Machine-learning estimates, not calculations

BN (boron nitride) (space group No. 216), migration of the Ba(B)–V(B) pair, zinc-blende, 4- charge state by ML-estimated DFT (r2SCAN) => migration barrier 3.93 eV
In2O3 (indium sesquioxide) (space group No. 206), diffusion of interstitial bromine, bixbyite, 3+ charge state by estimated DFT (r2SCAN) => migration barrier 1.49 eV
TaN (tantalum mononitride) (space group No. 187), migration of the Sn(Ta)–V(Ta) pair, WC-type by ML-estimated DFT (r2SCAN) => migration barrier 3.5 eV
Cu2O (dicopper oxide) (space group No. 224), diffusion of interstitial titanium, cuprite, 2+ charge state by ML-estimated hybrid DFT (HSE06) => migration barrier 0.72 eV
CaF2 (calcium fluoride) (space group No. 225), diffusion of interstitial nitrogen, fluorite-type, 3- charge state by ML-estimated DFT (r2SCAN) => migration barrier 1.63 eV
ZrSiO4 (zirconium orthosilicate) (space group No. 141), diffusion of interstitial aluminum, zircon-type, 1+ charge state by surrogate hybrid DFT (HSE06) => migration barrier 1.28 eV
Ge (germanium), migration of the Si(Ge)–V(Ge) pair, 1+ charge state by ML-predicted hybrid DFT (HSE06) => migration barrier 1.21 eV
AlAs (aluminum arsenide), diffusion of interstitial phosphorus, 1+ charge state by ML-DFT (r2SCAN) => migration barrier 0.86 eV
TiO2 (titania) (space group No. 141), diffusion of interstitial silicon, anatase, 2+ charge state by surrogate DFT (r2SCAN) => migration barrier 1.33 eV
Si (silicon), migration of the H(Si)–V(Si) pair, 1- charge state by estimated hybrid DFT (HSE06) => migration barrier 1.9 eV
YOF (space group R-3m), Ti migration by the interstitial mechanism, rhombohedral, charge +3 by ML-DFT (r2SCAN) => migration barrier 2.13 eV
ZnTe (zinc telluride), diffusion of interstitial hydrogen, 1- charge state by ML-DFT (r2SCAN) => migration barrier 0.84 eV
HfO2 (hafnium dioxide) (space group No. 14), diffusion of interstitial manganese, monoclinic, 4+ charge state by ML-estimated DFT (r2SCAN) => migration barrier 2.65 eV
Al2O3 (aluminium oxide) (space group No. 12), migration of the Ag(Al)–V(Al) pair, θ-phase, 4- charge state by ML-DFT (r2SCAN) => migration barrier 2.42 eV
SnO2 (space group P42/mnm), vanadium migration by the interstitial mechanism, rutile, charge +5 by ML-predicted DFT (r2SCAN) => migration barrier 0.74 eV
ordered In0.5Ga0.5As (space group No. 115), diffusion of interstitial iron, ordered zinc-blende, 3+ charge state by ML-hybrid DFT (HSE06) => migration barrier 0.84 eV
NiSi (space group Pnma), Zn migration by the vacancy mechanism, orthorhombic, on Si's site, paired with a vacancy of Si by surrogate DFT (r2SCAN) => migration barrier 1.72 eV
GaP (gallium(III) phosphide), diffusion of interstitial germanium, 2- charge state by ML-estimated DFT (r2SCAN) => migration barrier 1.15 eV
ZrO2 (zirconium oxide) (space group No. 14), diffusion of interstitial chromium, monoclinic, 6+ charge state by surrogate DFT (r2SCAN) => migration barrier 2.15 eV
GaAs (space group F-43m), S migration by the interstitial mechanism, zinc-blende, charge +1 by ML-DFT (r2SCAN) => migration barrier 0.97 eV
Y2O3 (yttrium(III) oxide) (space group No. 206), diffusion of interstitial sulfur, bixbyite, 2- charge state by ML-hybrid DFT (HSE06) => migration barrier 1.71 eV
SiC (silicon carbide) (space group No. 216), migration of the O(Si)–V(Si) pair, 3C, 2+ charge state by ML-predicted DFT (r2SCAN) => migration barrier 7.34 eV
LiTaO3 (lithium tantalate) (space group No. 161), diffusion of interstitial vanadium, rhombohedral, 1+ charge state by ML-estimated hybrid DFT (HSE06) => migration barrier 1.66 eV
SiO2 (silicon dioxide) (space group No. 154), diffusion of interstitial boron, α-quartz, 1+ charge state by ML-estimated hybrid DFT (HSE06) => migration barrier 1.52 eV